Estimated by a model fitted to DFT

ML-r2SCAN+rVV10 predicts that Y3TaO7 (100) grown on Cu2ZnGeS4 (110) has a work of separation of 0.91 J/m^2.
ML-r2SCAN+rVV10 predicts that Pb (110) grown on Ru (0001) has a work of separation of 2.5 J/m^2.
ML-r2SCAN+rVV10 predicts that Ba2OTe (001) grown on Sb2Te2Se (0001) has a work of separation of 0.34 J/m^2.
ML-r2SCAN+rVV10 predicts that NaBr (100) grown on Mg2Sn (111) has a work of separation of 0.42 J/m^2.